Surrogate-model predictions

diamond, interstitially diffusing Au with charge 0 / ML-r2SCAN / kinetic barrier to long-range diffusion 4.58 eV
2H-WS2 in P63/mmc, 1NN complex of one Cu atom in place of a host W atom with O at a site normally held by S / ML-predicted HSE06 (remark: shallow levels aren't counted) / thermodynamic -2/-3 level above the valence band 1.38 eV